compound & symmetry & method & result \\
\hline
rhombohedral YNO$_3$ & No. 160 & ML-r2SCAN shifted to the HSE06 gap & zero-frequency electronic birefringence Δn(0) 0.087 \\
Ti3NbPd & C2/m & ML-r2SCAN meta-GGA & minimum plasma energy ħω_p 2.38 eV \\
trigonal Al$_2$Mg$_2$Te$_2$Se$_3$ & No. 164 & ML-r2SCAN+rVV10 & F$_{vib}$(200 K) 6.9 meV per atom \\
triclinic RuCdF$_6$ & No. 2 & ML-r2SCAN+U & magnon bandwidth 1.69 meV \\
rhombohedral VZr$_2$C$_2$ & No. 166 & ML-r2SCAN meta-GGA & reflectivity at 633 nm 49.5 % \\
tetragonal AgFe$_3$In$_{21}$V$_7$ & No. 139 & ML-r2SCAN meta-GGA & Poisson's ratio ν 0.269 \\
hexagonal AlMo$_2$ScC$_2$ & No. 194 & ML-r2SCAN meta-GGA & energy of the lowest-lying plasmon 19.9 eV \\
orthorhombic K$_2$P$_2$S$_6$ & No. 71 & ML-r2SCAN+rVV10 & ratio of bulk to shear moduli (K/G) 2.11 \\